PH44C34 (R-3m) by ML-r²SCAN+rVV10 => electron effective mass 5.4 electron masses
Ag2FeAlTeSO12 (C2/c) by ML-HSE06 => electronic permittivity 3.89
Zr3Zn2O8 (P6_3mc), at 300 K by ML-r²SCAN+U => isotopically pure lattice thermal conductivity 4.9 W/(m K)
lithium zirconate (Fddd) by ML-r²SCAN => hole mass 2.40 m_e
film of orthorhombic ZnSiN2(100) on hexagonal GaN(11-20) by ML-r²SCAN+rVV10 with HSE06 band edges => valence offset (film less substrate) -0.52 eV
Nb2AlC in contact with AlN(10-10) by ML-r²SCAN with HSE06 band edges (remark: this method failed a lab check) => electron barrier 2.62 eV
V(110)/1L-PdS2 contact by ML-r²SCAN+rVV10 => unrelaxed work of separation 6.38 J/m²
Y2PoSe5 (010) (Pbam), from the bulk band edges by ML-HSE06 => ionization energy 5.81 eV
Gd2GeAs (001) (Fm-3m) by ML-r²SCAN => work function 4.22 eV
Mg5Si2Ge3P10 (I-42d) by ML-DD-RSH-CAM with spin-orbit coupling => estimated band gap 2.29 eV
Mg2SeS (P4/mmm) by ML-r²SCAN => mean linear thermal expansion at 300 K 16.6 ppm/K
interface of AlxGa1−xAs (x = 0.0625) with Al0.8125Ga0.1875As0.5625P0.4375 on GaAs(001) by ML-HSE06+SOC (remark: this method failed a lab check) => electron barrier from the first layer into the second -0.05 eV